Machine-learning estimates, not calculations

bixbyite In2O3 [Ia-3], In vacancy paired with Hf at the In position (VIn–HfIn) by ML-estimated HSE (remark: shallow levels aren't counted) => transition level below conduction band (+1/-2) 0.86 eV
diamond cubic Si [Fd-3m], Ag on Si's site next to Bi on Si's site by surrogate HSE (remark: shallow levels aren't counted) => transition level below conduction band (0/-1) 0.4 eV
InP, F at the P position paired with B at the In position (FP–BIn) by ML-HSE (remark: shallow levels aren't counted) => transition level below conduction band (+2/0) 0.37 eV
monoclinic ZrO2, Li interstitial paired with Cl at the O position (Li_{i}–Cl_{O}) by ML-estimated HSE (remark: shallow levels aren't counted) => transition level below conduction band (+1/0) 0.39 eV
monoclinic HfZrO4 [Pc], Re at the Zr position paired with Cd at the Zr position (ReZr–CdZr), an ordered alloy by ML-HSE (remark: shallow levels aren't counted) => transition level below conduction band (+2/+1) 4.9 eV
cubic C [Fd-3m], Cr interstitial paired with a substitutional Mg dopant (Cr_{i}–Mg_{C}) by ML-HSE (remark: shallow levels aren't counted) => transition level below conduction band (+2/+1) 4.54 eV
4H-SiC, Pt at the Si position paired with Ge at the Si position (PtSi–GeSi) by surrogate HSE (remark: shallow levels aren't counted) => transition level below conduction band (-1/-2) 0.59 eV
AlN, N vacancy paired with Mo at the Al position (VN–MoAl) by ML-estimated HSE (remark: shallow levels aren't counted) => transition level below conduction band (+1/0) 2.51 eV
HfSiO4 [I41/amd], Na on Si's site next to interstitial C by ML-predicted HSE (remark: shallow levels aren't counted) => transition level below conduction band (+1/-1) 3.98 eV
α-quartz SiO2, Re at the Si position paired with Hf at the Si position (ReSi–HfSi) by ML-predicted HSE (remark: shallow levels aren't counted) => transition level below conduction band (+1/0) 3.57 eV
cubic BN [F-43m], Si at the N position paired with La at the B position (SiN–LaB) by ML-estimated HSE (remark: shallow levels aren't counted) => transition level below conduction band (+4/+3) 5.7 eV
zircon (ZrSiO4), Cu at the Zr position paired with As at the Si position (CuZr–AsSi) by ML-predicted HSE (remark: shallow levels aren't counted) => transition level below conduction band (+1/0) 5.92 eV
cubic Sc2O3, Ni at the Sc position paired with I at the O position (NiSc–IO) by surrogate HSE (remark: shallow levels aren't counted) => transition level below conduction band (+1/0) 4.25 eV
β-Si3N4, Cd at the Si position paired with C at the N position (CdSi–CN) by ML-HSE (remark: shallow levels aren't counted) => transition level below conduction band (0/-1) 4.4 eV
zinc-blende GaAs [F-43m], C on Ga's site next to interstitial N by estimated HSE (remark: shallow levels aren't counted) => transition level below conduction band (+1/0) 1.19 eV
hexagonal La2O3, In at the La position paired with Hf at the La position (InLa–HfLa) by surrogate HSE (remark: shallow levels aren't counted) => transition level below conduction band (-2/-3) 0.26 eV